Surrogate-model predictions

Pnma Pt₂Ge₃(201)/I4/mmm Ca₄Bi₂O(001) / ML-estimated r²SCAN+rVV10 (remark: this method failed a lab check: work of separation) / work of separation 1.11 J/m²